compound	theory	remark	electron barrier [eV]
Ta₂C on top of AlGaAs₂(110)	ML-r2SCAN with HSE06 band edges	this method failed a lab check	0.6
TaIr₃ on top of AlN(101̄0)	ML-r2SCAN with HSE06 band edges	this method failed a lab check	3.0
TiGa₃ on top of AlP(001)	ML-r2SCAN with HSE06 band edges	this method failed a lab check	0.6
ZrMo₂ on top of GaN(101̄0)	ML-r2SCAN with HSE06 band edges	this method failed a lab check	0.8
V₃Ir on top of 6H-SiC(0001̄)	ML-r2SCAN with HSE06 band edges	this method failed a lab check	1.2
CoSn₂ on top of AlGaN₂(0001̄)	ML-r2SCAN with HSE06 band edges	this method failed a lab check	2.5
Ti₂Pd₃ on top of GaN(0001̄)	ML-r2SCAN with HSE06 band edges	this method failed a lab check	0.8
ZrRh₃ on top of Si(001)	ML-r2SCAN with HSE06 band edges	this method failed a lab check	0.5
Pd₃P on top of AlGaN₂(0001̄)	ML-r2SCAN with HSE06 band edges	this method failed a lab check	2.6
MgAu on top of diamond(111)	ML-r2SCAN with HSE06 band edges	this method failed a lab check	4.2
AuGa₂ on top of Ge(111)	ML-r2SCAN with HSE06 band edges	this method failed a lab check	0.7
La2Ni3 on AlGaN2(000-1)	ML-r2SCAN with HSE06 band edges	this method failed a lab check	2.1
Nb₄N₅ on top of AlN(0001)	ML-r2SCAN with HSE06 band edges	this method failed a lab check	2.9
Ti₂N on top of Si(110)	ML-r2SCAN with HSE06 band edges	this method failed a lab check	0.4
Hf₅Si₃ on top of Si(111)	ML-r2SCAN with HSE06 band edges	this method failed a lab check	0.4
Pt₃Te₄ on top of α-Ga₂O₃(0001)	ML-r2SCAN with HSE06 band edges	this method failed a lab check	2.4